Estimates, from a fitted model

ML-estimated enthalpy of formation [eV per atom]:
Dy3Sb is -0.73
Hf$_2$Nb (space group P6$_3$/mmc, hexagonal) is -0.07
Zr$_{0.94}$Sn$_{0.06}$Se$_{0.9}$ (space group P-6m2, hexagonal) is -1.47
MnSi2O6 (space group C2/c) is -2.67
SrNi$_3$Ge$_2$ is -0.46
Cl3CsPt is -1.29
Eu$_3$HfCo$_3$O$_{11}$ is -2.66
Ca$_3$Ho$_2$O$_5$H$_2$ is -2.90